Calculated results with some random noise added

{"compound": "HfO2", "space_group": "P21/c", "system": "migration of interstitial Cu, monoclinic, charge +2, unpaired electrons: 1", "method": "approximate HSE06", "migration barrier (in all three dimensions) [eV]": 3.41}
{"compound": "quartz (SiO2)", "space_group": "P3221", "system": "aluminum at a silicon site next to a fluorine atom occupying an oxygen site", "method": "approximate HSE06", "thermodynamic +1/0 level above the valence band [eV]": -0.64}
{"compound": "β-Ga2O3", "system": "Be at a site normally held by Ga and a vacancy left by a missing Ga atom on neighbouring sites", "method": "approximate HSE06", "remark": "Be_Ga–v_Ga can rearrange into a lower defect; v_Ga can rearrange into a lower defect", "binding energy of the pair in charge state -2 [eV]": -0.16}
{"compound": "wurtzite GaN", "space_group": "P63mc", "system": "F_i defect with Be substituting for Ga as its nearest neighbour", "method": "approximate HSE06", "remark": "Be_Ga–F_i can rearrange into a lower defect", "ε(-1/-2) above the valence band maximum [eV]": 2.08}
{"compound": "c-In2O3", "system": "N on O's site next to Zr on In's site", "method": "approximate HSE06", "transition level above valence band (+2/0) [eV]": 1.54}
{"compound": "c-Si", "system": "extra O atom between lattice sites as a nearest neighbour of Zn substituting for Si", "method": "approximate HSE06", "Fermi-level-dependent binding energy at mid-gap [eV]": 0.38}
{"compound": "AlN", "space_group": "P63mc", "system": "interstitial sodium diffusion, wurtzite, charge +1", "method": "approximate HSE06", "remark": "r2SCAN's barrier changed by +0.40 eV from the smaller supercell to the larger, so it may not be converged in the cell's size", "migration enthalpy (within the (0 0 1) plane) [eV]": 1.26}
{"compound": "α-Al2O3", "space_group": "R-3c", "system": "F_O-O_i pair", "method": "approximate HSE06", "remark": "the host may rearrange around F_O–O_i(+1); F_O–O_i(-1) has rearranged away from the named sites", "ε(+1/-1) measured down from the conduction band edge [eV]": 5.13}